formula; space group; case; method; surface formation energy [J/m²]
CoAlGe; Pnma; (212)-oriented surface; ML-r2SCAN; 1.36
ZnF4Sb12; Im-3; (110)-oriented surface; ML-r2SCAN; 0.19
LaLuTe3; P21/m; (001)-oriented surface; ML-r2SCAN; 0.44
Tc3ReO8; P-3m1; (10-12) surface; ML-r2SCAN; 1.58
Na3PO4; P213; (100)-oriented surface; ML-r2SCAN; 0.52
Mg2ZnAl; P4/mmm; (110) surface; ML-r2SCAN; 0.82
In5Bi3Te; I4/mcm; (112) surface; ML-r²SCAN+rVV10; 0.45
Y3Rh4In; R-3m; (01-18)-oriented surface; ML-r2SCAN; 1.35
BiSb3Se6; P21/m; (001) surface; ML-r²SCAN+rVV10; 0.22
Sr2InZrS5; Cmc21; (100)-oriented surface; ML-r²SCAN+rVV10; 0.81
Sr6Ta2Ti3P4O27; Cc; (010)-oriented surface; ML-r2SCAN; 1.15
SbPdSe; R3c; (10-10) surface; ML-RPBE; 0.30
Nb6InGa4Ge; P63/mmc; (10-10)-oriented surface; ML-r²SCAN+rVV10; 2.06
MnFe6Co2; C2/m; (31-1)-oriented surface; ML-r2SCAN; 2.50
Zn2AuAs; P21/m; (10-1)-oriented surface; ML-r²SCAN+rVV10; 0.65
Li2Ge5; P4/mbm; (110)-oriented surface; ML-r2SCAN; 0.63
TaW4; I4/mmm; (110)-oriented surface; ML-r2SCAN; 3.44
Hf2NiSi; P21/m; (10-1) surface; ML-r²SCAN+rVV10; 2.15
LiPt2; Fd-3m; (111) surface; ML-r2SCAN; 1.34
ordered Hf0.5Zr0.5SeMo2; Pm; (101)-oriented surface; ML-r²SCAN+rVV10; 1.86
Hf4VC5; I4/mmm; (103) surface; ML-r2SCAN; 1.87
Ca2ZrO4; Pbca; (100)-oriented surface; ML-r2SCAN; 1.12
ScMg3Al4B16; P6/mmm; (11-22)-oriented surface; ML-r2SCAN; 2.21
Mg2ZrO4; C2/m; (31-2)-oriented surface; ML-r2SCAN; 1.00